La₄Cu₄B₁₂Rh₅W₉ (space group Imm2, no. 44) by ML-r2SCAN => elastic constant (C44) 101 GPa
calcium magnesium oxide (space group P4₂nm, no. 102) by ML-r2SCAN => elastic constant (C44) 75 GPa
AlMg₅La₂ (space group Amm2, no. 38) by ML-r2SCAN => elastic constant (C44) 22 GPa
Sr₉Ge₃S₄O₈ (space group P2₁2₁2, no. 18) by ML-r2SCAN+rVV10 => elastic constant (C44) 33 GPa
Y2MnPd3Ge4 (space group P-4m2) by ML-r2SCAN => elastic constant (C44) 46 GPa
Cs₂SiSe₃ (space group C2/m, no. 12) by ML-r2SCAN+rVV10 => elastic constant (C44) 6 GPa
NaPtPS4 (space group I4/mcm) by ML-r2SCAN => elastic constant (C44) 10 GPa
SiF4 (space group I-43m) by ML-r2SCAN+rVV10 => elastic constant (C44) 4 GPa
CuY₂Te₃PO₃ (space group P1, no. 1) by ML-r2SCAN+rVV10 => elastic constant (C44) 17 GPa
TlP2O6F2 (space group P21/c) by ML-r2SCAN => elastic constant (C44) 16 GPa
Sn₂Rb₂O₅ (space group P4bm, no. 100) by ML-r2SCAN => elastic constant (C44) 23 GPa
FeBi₂SbO₆ (space group R3, no. 146) by ML-r2SCAN+U => elastic constant (C44) 24 GPa